# Predictions of a model fitted to DFT for materials that may not exist (not calculations)

According to an ML model of a dielectric-dependent hybrid + SOC, the β-(AlxGa1−x)2O3 (x = 0.25)–β-(AlxIn1−x)2O3 (x = 0.75) heterointerface grown on β-Al1.25In0.25Ga0.5O3(010) (remark: this method failed a lab check) has a valence band discontinuity ΔEv (positive if higher in the first layer) of 0.31 eV.
According to ML-r2SCAN, a (112)-oriented surface of ordered YGa3.5Al0.5 (P-4m2) has a C adsorption energy (r2SCAN) of 3.15 eV.
At the ML-r2SCAN level, BaSi6 on AlGaSb2(001) shows an interfacial energy γ of -0.50 J/m2.
According to ML-r2SCAN+rVV10, cubic CdSe(111)A on top of D0a TaNi3(001) (remark: this method failed a lab check) has an ideal work of separation (W_sep) of 1.99 J/m2.
According to ML-r2SCAN+rVV10 with HSE06 band edges, a tetragonal V5Si3(110) contact on tetragonal AgGaSe2(101) (remark: this method failed a lab check) has an electron barrier height of 0.25 eV.
According to ML-r2SCAN, Hf9Fe2Co3Ag10Pd16 (Amm2) has an ωp of 2.64 eV.
According to ML-r2SCAN with HSE06's shift, a-Zn0.52Y0.24Hf0.18Ti0.06O1.36 (remark: a learned potential made the glass; this method failed a lab check) has a predicted Tauc gap energy ET of 4.00 eV.
According to ML-r2SCAN, Ca2Tl2O5 (Cmcm) has an effective hole mass of 1.69 mₑ.
According to ML-r2SCAN, NaSr3C4O12 (R32) has a ΔEf of -2.19 eV atom⁻¹.
At the ML-r2SCAN level, amorphous Si52Ti28La20 oxide (remark: a learned potential made the glass) shows a formation energy per atom of -3.14 eV atom⁻¹.
At the ML-r2SCAN level, Au2Nb3ZrHf9C11 (P3m1) shows a modulus of rigidity of 131 GPa.
At the ML-r2SCAN level, crystalline Ni3Al on amorphous ZrO2 (remark: a learned potential made the glass) shows an unrelaxed work of separation of 1.83 J/m2.